Surrogate-model predictions

1. wurtzite GaN (P63mc), Fe on Ga's site next to Y on Ga's site: ML-estimated HSE06 binding energy for Fe_Ga(-1) + Y_Ga(0) → Fe_Ga–Y_Ga(-1) 0.13 eV
2. monoclinic Ga2O3, Be_Ga-Cl_i complex: ML-estimated HSE06 binding energy (Fermi level at the host's own trapped hole's level) 0.72 eV
3. rock-salt MgO, Cl substituting for O next to Y in place of one Mg atom: ML-HSE06 (remark: shallow levels aren't counted) ε(+2/+1) − E_V 5.8 eV
4. bixbyite Y2O3, W in place of one Y atom paired with interstitial H: ML-predicted HSE06 binding energy (positive if they attract) (W_Y(+2) + H_i(-1) → W_Y–H_i(+1)) 1.66 eV
5. 4H-SiC, Be on Si's site next to Sb on C's site: ML-HSE06 (remark: shallow levels aren't counted) thermodynamic charge transition level (+2/+1) from the valence band 0.23 eV
6. corundum (Al2O3), As_Al-V_Al pair: ML-predicted HSE06 pair binding energy at total charge +1 1.69 eV
7. C (Fd-3m), Mn on C moving with a neighbouring V_C with charge 0, diamond-cubic: ML-estimated r2SCAN hopping barrier for long-range diffusion 7.88 eV
8. InGaZnO4 (P2/m), complex of As on the Zn sublattice and a single F atom replacing O at nearest-neighbour separation, an ordered alloy: ML-predicted HSE06 binding energy (positive if they attract) (As_Zn(+1) + F_O(+1) → As_Zn–F_O(+2)) -0.28 eV